Machine-learning estimates, not calculations

## Fm-3m PtIn₂(111)/Cmcm LaRh(001) interface
estimated r2SCAN+rVV10 results
work of separation: 1.88 J/m²

## Sr(111) deposited on MgWO₄(010) (wolframite type)
estimated r2SCAN+rVV10 results
remark: this method failed a lab check: a work of adhesion's change between two substrates
work of separation: 1.16 J/m²

## Fdd2 PdF₄(100)/F-43m CdTe(111)A interface
estimated r2SCAN+rVV10 results
work of separation: 3.06 J/m²

## I4/m Hf₅Te₄(110)/P-3m1 PtSe₂(0001) interface
estimated r2SCAN+rVV10 results
work of separation: 0.74 J/m²

## P63/mmc Lu(0001) on P-3m1 CaZn2As2(0001)
estimated r2SCAN+rVV10 results
remark: this method failed a lab check: work of separation
work of separation: 2.3 J/m²

## P4/nmm LaSF(001)/Immm Na₂PtO₂(001) interface
estimated r2SCAN+rVV10 results
work of separation: 0.5 J/m²

## Pnma Ir2Si(010) on F-43m GaP(100)
estimated r2SCAN+rVV10 results
remark: this method failed a lab check: work of separation
work of separation: 2.93 J/m²

## Pnma IrGe(101)/Cmcm SrSn(010) interface
estimated r2SCAN+rVV10 results
work of separation: 1.61 J/m²

## P6₃/mmc AlTi₄N₃(0001)/P2₁2₁2₁ GeF₂(101) interface
estimated r2SCAN+rVV10 results
remark: this method failed a lab check: work of separation
work of separation: 2.58 J/m²

## RuAl(110) deposited on NiSi₂(111) (fluorite type)
estimated r2SCAN+rVV10 results
remark: this method has passed no lab check, and failed one on pairs that react
work of separation: 3.55 J/m²

## Ca(001) deposited on B-terminated TiB₂(0001) (aluminium diboride type)
estimated r2SCAN+rVV10 results
remark: this method has passed no lab check, and failed one on pairs that react
work of separation: 3.4 J/m²

## Cmcm CrB(021)/R-3m RbSmSe₂(10-14) interface
estimated r2SCAN+rVV10 results
remark: this method failed a lab check: work of separation
work of separation: 1.94 J/m²